A fitted model's guesses for possibly hypothetical materials (not simulated directly)

formula & theory & remark & work of separation W$_{sep}$ [J/m²] \\
\hline
2L-YTe$_{3}$ & ML-r2SCAN+rVV10 & this method failed a lab check & 0.380 \\
2L-GaSiS & ML-r2SCAN+rVV10 & this method failed a lab check & 0.248 \\
2L-ZrTeSe & ML-r2SCAN+rVV10 & this method failed a lab check & 0.295 \\
2L-PdCl$_{2}$ & ML-r2SCAN+rVV10 & this method failed a lab check & 0.258 \\
2L-La$_{2}$Te$_{5}$ & ML-r2SCAN+rVV10 & this method failed a lab check & 0.365 \\
2L-CuSe$_{2}$Cl & ML-r2SCAN+rVV10 & this method failed a lab check & 0.284 \\
2L-CaBi$_{2}$O$_{4}$ & ML-r2SCAN+rVV10 & this method failed a lab check & 0.364 \\
bilayer Co2Si2O5(OH)4 (group 1) & ML-r2SCAN+rVV10 & this method failed a lab check & 0.477 \\
bilayer HfNBr & ML-r2SCAN+rVV10 & this method failed a lab check & 0.254 \\
bilayer Nb2MoS6 & ML-r2SCAN+rVV10 & this method failed a lab check & 0.372 \\
2L-NbFeTe$_{4}$ & ML-r2SCAN+rVV10 & this method failed a lab check & 0.365 \\
bilayer BiCl2 & ML-r2SCAN+rVV10 & this method failed a lab check & 0.200 \\
2L-Ni(OH)$_{2}$ & ML-r2SCAN+rVV10 & this method failed a lab check & 0.643 \\
2L-InSI & ML-r2SCAN+rVV10 & this method failed a lab check & 0.208 \\
bilayer Mn3Te4 & ML-r2SCAN+rVV10 & this method failed a lab check & 0.505 \\
2L-AuInP$_{2}$Se$_{6}$ & ML-r2SCAN+rVV10 & this method failed a lab check & 0.269 \\
2L-Mn$_{5}$O$_{2}$I$_{6}$ & ML-r2SCAN+rVV10 & this method failed a lab check & 0.237 \\
2L-Co(OH)$_{2}$ & ML-r2SCAN+rVV10 & this method failed a lab check & 0.621 \\
2L-Pt$_{2}$AsTe$_{2}$ & ML-r2SCAN+rVV10 & this method failed a lab check & 0.457 \\
bilayer AlGeTe3 & ML-r2SCAN+rVV10 & this method failed a lab check & 0.249 \\
bilayer NbTe2Br2 & ML-r2SCAN+rVV10 & this method failed a lab check & 0.239 \\
bilayer Sc2S3 & ML-r2SCAN+rVV10 & this method failed a lab check & 0.299 \\
2L-NaSnPO$_{3}$F(OH) & ML-r2SCAN+rVV10 & this method failed a lab check & 0.565 \\
2L-CrCuP$_{2}$S$_{6}$ & ML-r2SCAN+rVV10 & this method failed a lab check & 0.268 \\